Estimates, from a fitted model

Columns: ML-estimated hardness [HV]; ML-estimated enthalpy of formation [eV/atom]
Ga2SeO2: 607 -1.75
Rh0.978Ru0.026Pt0.003Ni0.003Pd0.006As: 742 -0.52
F11FeZr2: 330 -3.56
Ti0.09V0.91C: 3300 -0.55
Ti0.25W0.75C: 2900 -0.36
Ti0.6Fe2.4: 688 -0.15
tetragonal Cu0.98Co0.02Bi2O4 (P4/ncc): 320 -1.19
ScB0.9Rh3C0.1: 1000 -0.74
GdGa2Ir: 480 -0.78
BaO6PdSe: 500 -1.40
Ag12Co: 210 0.09
Gd2Zr10Zn13Al4Rh: 661 -0.50
CdMo2: 310 0.16
Hf0.59Nb0.41B2: 2000 -0.96
K3ScO3: 210 -2.36
CoGe2: 686 -0.14
tetragonal Fe0.888Ni0.222Te (P4/nmm): 220 -0.18
Cs2Ge3: 180 -0.27
Co0.9Ni0.1AsS: 1100 -0.51
Al2Be3Ge6O18: 1200 -2.46
Ag12Sn: 240 -0.01
cubic InLiSi (F-43m): 480 -0.21
Ba3Co0.8Ta2Mg0.2O9: 900 -3.12
Ir0.6Co0.4: 270 0.01